These calculated values have been blurred a little, so none is exact.

Result for a pair made of hafnium on the zirconium site and germanium on the zirconium site (HfZr–GeZr) in m-O₂Zr, approximate HSE06 level, (0/2−) thermodynamic transition level below the conduction band edge: 1.70 eV.
For a pair made of the oxygen vacancy and the oxygen vacancy (VO–VO) in hexagonal GeO₂ (remark: at or just beyond a band edge in HSE06), the approximate PBE0 (−/2−) thermodynamic transition level below the conduction band edge is about 0.28 eV.
The short answer is that the approximate HSE06 (5+/3+) thermodynamic transition level below the conduction band edge for a pair made of nitrogen on the oxygen site and carbon on the oxygen site (NO–CO) in bixbyite In₂O₃ (Ia3̄) (remark: C_O–N_O(+5) may not be converged) is 0.9 eV.
The table lists the approximate HSE06 (5+/4+) thermodynamic transition level below the conduction band edge for a pair made of silicon on the zirconium site and nitrogen on the oxygen site (SiZr–NO) in monoclinic O₂Zr (P2₁/c) (remark: N_O–Si_Zr(+5) can rearrange into a lower defect; N_O–Si_Zr(+5) may not be converged; N_O–Si_Zr(+4) has rearranged away from the named sites) as 4.6 eV.
[approximate HSE06] The (2+/+) thermodynamic transition level below the conduction band edge for S on N's site next to Si on B's site in BN (F-43m) is 1.30 eV.
What does approximate HSE06 give for the (+/0) thermodynamic transition level below the conduction band edge of La on Hf's site next to Mg on Hf's site in HfO2 (Pca21) (remark: the host may rearrange around La_Hf–Mg_Hf(+1))? about 5.53 eV.
Note that the approximate HSE06 (+/0) thermodynamic transition level below the conduction band edge for Al on Sc's site next to a vacancy of O in cubic Sc2O3 (Ia-3) is about 1.51 eV.
According to approximate HSE06, the (2+/+) thermodynamic transition level below the conduction band edge for a pair made of phosphorus on the silicon site and chlorine on the carbon site (PSi–ClC) in 4H-CSi equals 1.1 eV.
[approximate HSE06] The (3−/4−) thermodynamic transition level below the conduction band edge for a pair made of the lanthanum vacancy and zirconium on the lanthanum site (VLa–ZrLa) in A-La₂O₃ (remark: the host may rearrange around Zr_La–v_La(-4); Zr_La–v_La(-4) may not be converged) is 0.2 eV.
Note on a pair made of a carbon interstitial and gallium on a lattice site (Cᵢ–Ga_Si) in Si-I: (0/−) thermodynamic transition level below the conduction band edge with approximate HSE06 is 0.36 eV.
